Properties predicted by machine learning for possibly hypothetical materials (not first-principles results).

cubic Y3Al5O12(100) contacted by hexagonal Zr(10-10) / ML-r2SCAN+rVV10 with HSE06 band edges (remark: this method failed a lab check) / hole barrier height: 5.10 eV
tetragonal HfO2(001) contacted by cubic TiTc(100), lattice match 2 / ML-r2SCAN+rVV10 with HSE06 band edges (remark: this method failed a lab check) / hole barrier height: 4.66 eV
trigonal PbSb2O6(10-11) contacted by orthorhombic ScSi(001) / ML-r2SCAN+rVV10 with HSE06 band edges (remark: this method failed a lab check) / hole barrier height: 2.93 eV
cubic Rb2O(100) contacted by hexagonal LaZn5(0001), lattice match 2 / ML-r2SCAN+rVV10 with HSE06 band edges (remark: this method failed a lab check) / hole barrier height: 0.61 eV
monoclinic Zn2V2O7(021) contacted by cubic NbIr3(110) / ML-r2SCAN+rVV10 with HSE06 band edges (remark: this method failed a lab check) / hole barrier height: 3.00 eV
cubic GeTe(111) contacted by orthorhombic CuTe(001) / ML-r2SCAN+rVV10 with HSE06 band edges (remark: this method failed a lab check) / hole barrier height: -0.28 eV
hexagonal MoTe2(0001) contacted by tetragonal Ta2B(001) / ML-r2SCAN+rVV10 with HSE06 band edges (remark: this method failed a lab check) / hole barrier height: 0.79 eV
tetragonal Na2HgO2(001) contacted by cubic CoSi(111) / ML-r2SCAN+rVV10 with HSE06 band edges (remark: this method failed a lab check) / hole barrier height: 1.68 eV
monoclinic CaGa4O7(100) contacted by hexagonal NbGe2(10-10) / ML-r2SCAN+rVV10 with HSE06 band edges (remark: this method failed a lab check) / hole barrier height: 3.47 eV
Fm-3m Al(100) on F-43m GaAs(100) / ML-r2SCAN+rVV10 with HSE06 band edges (remark: this method failed a lab check) / hole barrier height: 0.45 eV
monoclinic BiSe2(100) contacted by tetragonal Ta2Se(001) / ML-r2SCAN+rVV10 with HSE06 band edges (remark: this method failed a lab check) / hole barrier height: 1.03 eV
orthorhombic Ca3VN3(001) contacted by hexagonal Ti(0001) / ML-r2SCAN+rVV10 with HSE06 band edges (remark: this method failed a lab check) / hole barrier height: 1.46 eV